Estimates, from a fitted model

Columns: ML-estimated band gap [electron volts]; ML-estimated volume per atom [Å³ per atom]
Gd2CdSe4 1.90, 28.2
Er2Te4Zn 0.97, 31.5
As2BeCa2 1.49, 22.2
NaCdP 1.07, 21.6
SnZr0.2Ti0.8Se3 0.69, 24.3
Mg2ZnHg2Te5 (space group I-4m2) 1.31, 31.8
Cd3CrFe4O12 (space group No. 204) 1.70, 11.92
CoS5Ta2 0.44, 18.69
Eu0.98Ba0.02Mg2H6 (space group No. 123) 2.13, 11.51
HoFe0.64Cr0.36O3 (space group No. 62) 1.90, 11.25
Cd4CsGa5Se3Te9 1.79, 31.3
CuCSNI0.0396Br0.0004 3.84, 17.29
Ga2Se0.66Te2.34 1.23, 29.9
PBi(SeO4)2 3.85, 13.90
SrMgH2C4O8 4.39, 10.88
As4In3Lu 0.59, 27.0